Neural-network predictions (not simulated directly):

Within ML-r²SCAN, trigonal Al2Au6Ca4Ga11Pd2 (P-3m1, No. 164) is found to have a G of 27.5 GPa.
triclinic Be4OSb2 (P-1, No. 2) was studied in ML-r²SCANh (remark: without LO-TO splitting), where its ω_max(Γ) equals 744 cm-1.
Within ML-r²SCAN with hybrid band edges, amorphous Ga1O1.09C0.27 on Ge (remark: a learned potential made the glass; this method failed a lab check) is found to have a conduction band discontinuity (Ga1O1.09C0.27 relative to Ge) of 0.39 eV.
cubic B3GaIr2 (Fd-3m, No. 227) was studied in ML-r²SCAN, where its direction-averaged coefficient of linear thermal expansion (CLTE) at 300 K equals 7.0 ppm/K.